Crystal  Space group  Case  Theory  Remark  Result
KHMoO₅·H₂O  C2/c, #15  -  ML-HSE06 hybrid DFT  -  predicted band-gap energy 4.91 eV
MoVGaO₇  P-1, #2  -  ML-HSE06, on the structure from r2SCAN+U+rVV10  -  clamped-ion dielectric permittivity ε(∞) 3.94
film of Ti (0001) on NaH (100), lattice match 2  -  -  ML-r2SCAN+rVV10 with HSE06 band edges  this method failed a lab check  barrier height ΦBn 0.78 eV
ErLiSe₂  R-3m, #166  -  ML-r2SCAN+rVV10  without LO-TO splitting  top zone-centre optical mode 248 1/cm
BaZr₀.₇₅Ti₀.₂₅O₃–CaTiO₃ heterointerface (substrate: NdScO₃(001))  -  -  an ML model of a dielectric-dependent hybrid + spin-orbit coupling  this method failed a lab check  conduction-band offset (CaTiO₃ minus BaZr₀.₇₅Ti₀.₂₅O₃) -0.40 eV
Hf3In2B4  P-6m2  -  ML-r2SCAN meta-GGA  -  bulk resistivity at room temperature 15.7 micro-ohm cm
(001) Nd₂ZnS₂O₁₄Te₂ surface  P-1, #2  from the bulk band edges  ML-HSE06 hybrid DFT  4f levels left out  E_vac − E_VBM 7.97 eV
Sn₄InCo  C2/c, #15  -  ML-r2SCAN meta-GGA  -  enthalpy of formation 0.14 eV atom⁻¹